{"compound": "K(110) on LaOBr(001) (matlockite structure)", "method": "ML-r2SCAN+rVV10 with HSE06 band edges", "φBn [eV]": 0.28}